{"compound": "bilayer Al2Ge4Te11", "method": "ML-r2SCAN+rVV10", "remark": "this method failed a lab check", "separation energy per unit area [J/m²]": 0.28}
{"compound": "Ta3Cl8 in bilayer form", "method": "ML-r2SCAN+rVV10", "remark": "this method failed a lab check", "separation energy per unit area [J/m²]": 0.23}
{"compound": "CoLiCl4 in bilayer form", "method": "ML-r2SCAN+rVV10", "remark": "this method failed a lab check", "separation energy per unit area [J/m²]": 0.21}
{"compound": "LaAgP2Se6 in bilayer form", "method": "ML-r2SCAN+rVV10", "remark": "this method failed a lab check", "separation energy per unit area [J/m²]": 0.26}
{"compound": "GeAs2S6 in bilayer form", "method": "ML-r2SCAN+rVV10", "remark": "this method failed a lab check", "separation energy per unit area [J/m²]": 0.26}
{"compound": "LiPH2O2 in bilayer form", "method": "ML-r2SCAN+rVV10", "remark": "this method failed a lab check", "separation energy per unit area [J/m²]": 0.15}
{"compound": "Bi4Te3Se3 in bilayer form", "method": "ML-r2SCAN+rVV10", "remark": "this method failed a lab check", "separation energy per unit area [J/m²]": 0.29}
{"compound": "bilayer LaAgC2Te6", "method": "ML-r2SCAN+rVV10", "remark": "this method failed a lab check", "separation energy per unit area [J/m²]": 0.31}
{"compound": "VAgP2S6 in bilayer form", "method": "ML-r2SCAN+rVV10", "remark": "this method failed a lab check", "separation energy per unit area [J/m²]": 0.25}
{"compound": "MnS2 in bilayer form", "method": "ML-r2SCAN+rVV10", "remark": "this method failed a lab check", "separation energy per unit area [J/m²]": 0.30}
{"compound": "As2S3 in bilayer form", "method": "ML-r2SCAN+rVV10", "remark": "this method failed a lab check", "separation energy per unit area [J/m²]": 0.26}
{"compound": "HfGeTe4 in bilayer form", "method": "ML-r2SCAN+rVV10", "remark": "this method failed a lab check", "separation energy per unit area [J/m²]": 0.35}
{"compound": "TiTe5 in bilayer form", "method": "ML-r2SCAN+rVV10", "remark": "this method failed a lab check", "separation energy per unit area [J/m²]": 0.29}
{"compound": "Sr2CuO2Cl2 in bilayer form", "method": "ML-r2SCAN+rVV10", "remark": "this method failed a lab check", "separation energy per unit area [J/m²]": 0.33}
{"compound": "MgGeS3 in bilayer form", "method": "ML-r2SCAN+rVV10", "remark": "this method failed a lab check", "separation energy per unit area [J/m²]": 0.23}
{"compound": "bilayer NbHfTe5", "method": "ML-r2SCAN+rVV10", "remark": "this method failed a lab check", "separation energy per unit area [J/m²]": 0.37}
{"compound": "ZrTiTe4 in bilayer form", "method": "ML-r2SCAN+rVV10", "remark": "this method failed a lab check", "separation energy per unit area [J/m²]": 0.34}
{"compound": "SrSe in bilayer form", "method": "ML-r2SCAN+rVV10", "remark": "this method failed a lab check", "separation energy per unit area [J/m²]": 0.30}
{"compound": "MgB2Se6 in bilayer form", "method": "ML-r2SCAN+rVV10", "remark": "this method failed a lab check", "separation energy per unit area [J/m²]": 0.26}
{"compound": "bilayer HfS2", "method": "ML-r2SCAN+rVV10", "remark": "this method failed a lab check", "separation energy per unit area [J/m²]": 0.27}
{"compound": "Nb2GeTe4 in bilayer form", "method": "ML-r2SCAN+rVV10", "remark": "this method failed a lab check", "separation energy per unit area [J/m²]": 0.33}
{"compound": "La2PBr2 in bilayer form", "method": "ML-r2SCAN+rVV10", "remark": "this method failed a lab check", "separation energy per unit area [J/m²]": 0.20}
{"compound": "YF3 in bilayer form", "method": "ML-r2SCAN+rVV10", "remark": "this method failed a lab check", "separation energy per unit area [J/m²]": 0.38}
{"compound": "VI2 in bilayer form", "method": "ML-r2SCAN+rVV10", "remark": "this method failed a lab check", "separation energy per unit area [J/m²]": 0.21}
{"compound": "MgBr2 in bilayer form", "method": "ML-r2SCAN+rVV10", "remark": "this method failed a lab check", "separation energy per unit area [J/m²]": 0.17}
{"compound": "bilayer TaPd2Se3", "method": "ML-r2SCAN+rVV10", "remark": "this method failed a lab check", "separation energy per unit area [J/m²]": 0.37}
{"compound": "NiCl2O8 in bilayer form", "method": "ML-r2SCAN+rVV10", "remark": "this method failed a lab check", "separation energy per unit area [J/m²]": 0.19}
{"compound": "Nb3CrS8 in bilayer form", "method": "ML-r2SCAN+rVV10", "remark": "this method failed a lab check", "separation energy per unit area [J/m²]": 0.36}
{"compound": "Hf3Se2 in bilayer form", "method": "ML-r2SCAN+rVV10", "remark": "this method failed a lab check", "separation energy per unit area [J/m²]": 0.50}
{"compound": "bilayer GaSiCl", "method": "ML-r2SCAN+rVV10", "remark": "this method failed a lab check", "separation energy per unit area [J/m²]": 0.21}
{"compound": "AcTe2Se in bilayer form", "method": "ML-r2SCAN+rVV10", "remark": "this method failed a lab check", "separation energy per unit area [J/m²]": 0.36}
{"compound": "bilayer Sb2SO2", "method": "ML-r2SCAN+rVV10", "remark": "this method failed a lab check", "separation energy per unit area [J/m²]": 0.39}